A fitted model's guesses (not calculations).

compound	symmetry	functional	m_e* along c [m_e]
monoclinic LaVN3	C2/m, No. 12	ML-r2SCAN	1.4